Estimates for ideal, clean interfaces

[ML-estimated r²SCAN+rVV10] Bi(01-15) covered by Pd2B(010): work of separation (WoS) = 1.4 J/m2
[ML-estimated r²SCAN+rVV10] ErAs(100) covered by AuZn(110): work of separation (WoS) = 1.4 J/m2